# Values estimated by a neural network for materials that may not exist (not calculations)

compound	symmetry	system	functional	specific surface energy [J m⁻²]
monoclinic Hg(AsF6)Cl	C2	(001) surface	ML-DFT-r2SCAN	0.09
Mn2Fe6AuN9	R-3m	(0001) surface	ML-DFT-r2SCAN	1.06
Hf5Ta3N12	R-3	(0001) surface	ML-DFT-r2SCAN	1.22
tetragonal Sr3LiCaBO10	P-4m2	(001) surface	ML-DFT-r2SCAN	0.62
orthorhombic Zn2InSbTe2	Imm2	(110) surface	ML-r²SCAN+rVV10	0.47
BeSiB2	I41/amd	(211) surface	ML-DFT-r2SCAN	1.49
rhombohedral Zr2BiTe	R-3m	(10-14) surface	ML-DFT-r2SCAN	0.42
Hf4GeN2	Cmcm	(001) surface	ML-DFT-r2SCAN	1.98